{"compound": "LaInTe", "space_group": "P4/nmm", "method": "ML-r2SCAN", "ρ(300 K) [uOhm cm]": 70}
{"compound": "amorphous Fe68Ga17Al8C7", "method": "ML-r2SCAN", "remark": "a learned potential made the glass", "ΔE_f [eV per atom]": 0.06}
{"compound": "YSnN3", "space_group": "R-3", "method": "ML-HSE06+D3", "estimated band gap E_g [eV]": 2.77}
{"compound": "NaTaO3/LaScO3 on Ba0.5Sr0.5Zr0.75Sn0.25O3(001)", "method": "an ML model of a dielectric-dependent hybrid + SOC", "remark": "this method failed a lab check", "valence band discontinuity ΔE_v (positive if higher in NaTaO₃) [eV]": 0.13}
{"compound": "monoclinic Ca₂LaTaO₆", "space_group": "P2₁/m, monoclinic", "system": "(121̄) surface plane", "method": "ML-r2SCAN", "ionization potential [eV]": 5.71}
{"compound": "orthorhombic Te₂MgFeO₆", "space_group": "C222, orthorhombic", "method": "ML-r²SCAN+U, with HSE06's ε∞", "total (electronic + ionic) dielectric constant": 11.0}
{"compound": "CdS₀.₇₅Se₀.₂₅–ZnS₀.₃₇₅Te₀.₆₂₅ heterointerface grown on GaAs(001)", "method": "ML-HSE06 + SOC", "remark": "this method failed a lab check", "conduction band discontinuity ΔE_c (positive if higher in ZnS₀.₃₇₅Te₀.₆₂₅) [eV]": 1.11}
{"compound": "monoclinic Dy₄MgS₇", "space_group": "Cm, monoclinic", "method": "ML-r²SCAN+rVV10", "remark": "4f levels left out", "estimated band gap E_g [eV]": 1.12}
{"compound": "AlGaAs₂ (001) covered by HfSn", "method": "ML-r²SCAN with HSE06 band edges", "remark": "this method failed a lab check", "Schottky barrier to the conduction band [eV]": 0.81}
{"compound": "monoclinic Ba₂Y₂O₅", "space_group": "C2/m, monoclinic", "system": "point defect Zr(Y)", "method": "ML-r²SCAN with HSE06 band edges", "remark": "further charges may be stable", "charge-state transition level (0/1-) referenced to the VBM [eV]": 4.48}
{"compound": "trigonal Cu₂MgS₂", "space_group": "P3̄m1, trigonal", "method": "ML-r²SCAN+rVV10", "estimated band gap E_g [eV]": 1.38}
{"compound": "Al0.875Ga0.125As/AlAs0.8125P0.125Sb0.0625 on Al0.25Ga0.75As(001)", "method": "ML-HSE06 + SOC", "remark": "this method failed a lab check", "conduction band discontinuity ΔE_c (positive if higher in AlAs₀.₈₁₂₅P₀.₁₂₅Sb₀.₀₆₂₅) [eV]": -0.14}
{"compound": "AgAuInSb", "space_group": "P3m1", "method": "ML-r2SCAN", "bulk modulus K [GPa]": 75}
{"compound": "orthorhombic BaCaMg₂Si₂Ag", "space_group": "Cmcm, orthorhombic", "method": "ML-r2SCAN", "bulk modulus K [GPa]": 47.8}
{"compound": "cubic La₃Yb₄InS₁₂", "space_group": "Im3̄m, cubic", "method": "ML-r2SCAN", "shear elastic modulus [GPa]": 32.7}
{"compound": "monoclinic Ag₅Ga₄Sn", "space_group": "C2/m, monoclinic", "method": "ML-r2SCAN", "formation energy [eV per atom]": 0.09}